# Values estimated by a neural network for possibly hypothetical materials

With ML-DFT-r2SCAN, we obtain for As1 Ca1 Ce1 F1 O4 (Pcca) an electron effective mass m* of 42 m_e.
With ML-DFT-r2SCAN, we obtain for As4 Ga1 H1 O14 Sr2 (P$\bar{1}$) an electron effective mass m* of 0.47 m_e.
Calculations on ordered LiGaSe$_{1.5}$S$_{0.5}$ (C2) (carriers: electrons) with ML-HSE06 with spin-orbit coupling where it matters, over all directions yield an electron effective mass m* of 0.30 m_e.
With ML-DFT-r2SCAN, we obtain for S4 Si1 Th1 (I4$_1$/a) an electron effective mass m* of 2.19 m_e.